Estimated by a model fitted to DFT

| formula | symmetry | case | functional | result |
|---|---|---|---|---|
| ordered Hf0.5Zr0.5O2 | Pc, no. 7 | P–K complex (P_{Hf}–K_{i}), ordered alloy structure | ML-HSE06 | complex binding energy for EF at the CBM (energy released on pairing) 0.95 eV |
| Ga1 N1 | - | B–Ta complex (B_{Ga}–Ta_{Ga}) | surrogate HSE06 | complex binding energy for EF at the CBM (energy released on pairing) 0.34 eV |
| bixbyite In2O3 | - | Ge–Be complex (Ge_{In}–Be_{i}) | ML-HSE06 | complex binding energy for Ge_{In}⁺ + Be_{i}²⁺ → (Ge_{In}–Be_{i})³⁺ (energy released on pairing) -0.37 eV |
| α-Al2O3 | - | C–Sc complex (C_{O}–Sc_{Al}) | estimated HSE06 | complex binding energy for C_{O}⁶⁺ + Sc_{Al}⁰ → (C_{O}–Sc_{Al})⁶⁺ (energy released on pairing) 0.29 eV |
| 4H-SiC | - | vacancy–F complex (V_{C}–F_{i}) | ML-estimated HSE06 | complex binding energy for V_{C}²⁺ + F_{i}⁻ → (V_{C}–F_{i})⁺ (energy released on pairing) 2.82 eV |
| monoclinic HfO2 | - | Se–Cu complex (Se_{O}–Cu_{i}) | ML-estimated HSE06 | complex binding energy for EF at the CBM (energy released on pairing) 0.86 eV |
| Al1 N1 | - | Ge–In complex (Ge_{Al}–In_{Al}) | ML-predicted HSE06 | complex binding energy for neutral pair from neutral constituents (energy released on pairing) 0.12 eV |
| Ga1 In1 O4 Zn1 | P2/m, no. 10 | Zr–Mn complex (Zr_{Ga}–Mn_{i}), ordered alloy structure | ML-HSE06 | complex binding energy for Zr_{Ga}⁺ + Mn_{i}⁺ → (Zr_{Ga}–Mn_{i})²⁺ (energy released on pairing) -0.18 eV |
| 2H-MoS2 | P63/mmc | Nb on Mo's site next to interstitial Na | ML-estimated HSE06 | complex binding energy for neutral pair from neutral constituents (energy released on pairing) 1.82 eV |
| monoclinic ZrO2 | - | Cd–vacancy complex (Cd_{Zr}–V_{Zr}) | ML-predicted HSE06 | complex binding energy for EF at the CBM (energy released on pairing) -1.09 eV |
| α-quartz SiO2 | P3221, no. 154 | B–Ba complex (B_{Si}–Ba_{Si}) | estimated HSE06 | complex binding energy for neutral pair from neutral constituents (energy released on pairing) 2.52 eV |
| β-Ga2O3 | - | Ag–Be complex (Ag_{Ga}–Be_{Ga}) | ML-HSE06 | complex binding energy for Ag_{Ga}²⁻ + Be_{Ga}⁻ → (Ag_{Ga}–Be_{Ga})³⁻ (energy released on pairing) -0.53 eV |
| Si | - | Au–Cu complex (Au_{Si}–Cu_{i}) | ML-HSE06 | complex binding energy for neutral pair from neutral constituents (energy released on pairing) 1.22 eV |
| O1 Zn1 | - | Mg–F complex (Mg_{Zn}–F_{i}) | surrogate HSE06 | complex binding energy for Mg_{Zn}⁰ + F_{i}⁺ → (Mg_{Zn}–F_{i})⁺ (energy released on pairing) 0.23 eV |
| diamond (C) | - | S–Fe complex (S_{C}–Fe_{i}) | ML-predicted HSE06 | complex binding energy for S_{C}⁺ + Fe_{i}⁰ → (S_{C}–Fe_{i})⁺ (energy released on pairing) 1.63 eV |
| Ge | - | S–Zr complex (S_{Ge}–Zr_{Ge}) | ML-estimated HSE06 | complex binding energy for neutral pair from neutral constituents (energy released on pairing) 0.94 eV |
| anatase TiO2 | I41/amd, no. 141 | C–H complex (C_{i}–H_{i}) | surrogate HSE06 | complex binding energy for neutral pair from neutral constituents (energy released on pairing) 0.73 eV |
| rutile SnO2 | - | pair made of Sn-site Zn and vanadium at an interstitial site | ML-HSE06 | complex binding energy for neutral pair from neutral constituents (energy released on pairing) 5.89 eV |